Q: What does ML-r²SCAN+rVV10 give for orthorhombic L-cysteine (C$_3$H$_7$NO$_2$S)?
A: The effective mass of electrons is 3.7 m0.

Task: estimate the ML-r²SCAN+rVV10 result for C6K17Cl2N3O5Pt (space group P-1).
Answer: effective mass of electrons 1.52 m0

Q: What does ML-r²SCAN+rVV10 give for BaCdS$_2$ (space group Pnma, #62)?
A: The effective mass of electrons is 0.35 m0.

Q: What does ML-r2SCAN meta-GGA give for Li2Cr2SnSe6 (space group C2/m)?
A: The effective mass of electrons is 1.58 m0.

Q: What does ML-r²SCAN+rVV10 give for LiScMg$_2$Cl$_8$ (space group P2/m, #10)?
A: The effective mass of electrons is 6.0 m0.

Task: estimate the ML-r2SCAN meta-GGA result for TeO$_2$(IO$_3$)$_2$ (space group P2$_1$/c, #14).
Answer: effective mass of electrons 0.95 m0

Task: estimate the ML-r²SCAN+rVV10 result for CsMgScBr$_6$ (space group P312, #149).
Answer: effective mass of electrons 17.9 m0

Task: estimate the ML-r²SCAN+U result for Ba$_3$FeSn$_5$O$_{14}$ (space group C2, #5).
Answer: effective mass of electrons 0.37 m0

Q: What does ML-r²SCAN+rVV10 give for Fr$_8$SeSCl$_4$ (space group Cc, #9)?
A: The effective mass of electrons is 0.35 m0.

Q: What does ML-r²SCAN+rVV10 give for Ce$_2$Be$_3$H$_2$I$_7$Cl$_3$ (space group P1, #1)?
A: The effective mass of electrons is 48 m0.

Q: What does ML-r2SCAN meta-GGA give for NaY2InS4 (space group R-3m)?
A: The effective mass of electrons is 0.81 m0.

Q: What does ML-r2SCAN meta-GGA give for Nd$_4$Re$_2$O$_{11}$ (space group P4$_2$/n, #86)?
A: The effective mass of electrons is 5.6 m0.

Q: What does ML-r2SCAN meta-GGA give for MgZnAs$_2$O$_7$ (space group P$\bar{1}$, #2)?
A: The effective mass of electrons is 0.39 m0.

Q: What does ML-r2SCAN meta-GGA give for BaSrZrSnO$_6$ (space group F$\bar{4}$3m, #216)?
A: The effective mass of electrons is 0.45 m0.

Task: estimate the ML-r²SCAN+U result for Li3BiVO6 (space group R3m).
Answer: effective mass of electrons 1.52 m0

Q: What does ML-r²SCAN+U give for Ge$_6$Mo$_4$C$_2$O$_{25}$ (space group Pbca, #61)?
A: The effective mass of electrons is 7.1 m0.